In place of calculations or measurements, all entries below give a machine-learned model's estimate of what the named method would yield. Some random noise has been added.

[surrogate r2SCAN] The best-site segregation energy for the Ag_i defect at the interface of SiGe(001) with an overlayer of a-Dy0.9Si0.1O1.55 (remark: an idealized interface; a learned potential made the glass) is -2.1 eV.
The E_bind (> 0 is attractive) for neutral pair from neutral constituents obtained with surrogate HSE06 for a germanium–chlorine defect pair (Ge_W–Cl_S) in tungstenite (WS2) (P6_3/mmc, No. 194) is 1.9 eV.
Surrogate r2SCAN puts the segregation energy per dopant atom for one cobalt atom in an interstitial position sitting between the LaOs2 (relaxed from COD 1537874) film and the Si(111) surface (remark: an idealized interface) at -2.0 eV.
For molybdenum at an interstitial site where Gd3Si5 meets Ge(001) (remark: an idealized interface), the surrogate r2SCAN dopant segregation energy (positive if the dopant prefers the semiconductor interior to every interface site) is -3.5 eV.
According to surrogate HSE06, the incremental binding energy (separate cluster and interstitial minus the combined complex, all neutral) for sodium at an interstitial site attached to a complex of one vacancy and one Sn on adjoining lattice sites in Si-I equals 1.5 eV.
Evaluating the interface segregation energy (lowest-energy interface site minus semiconductor bulk site) for the Co_i defect at the interface between Pd (fcc) and Si(001) (remark: an idealized interface) with surrogate r2SCAN gives about -1.5 eV.
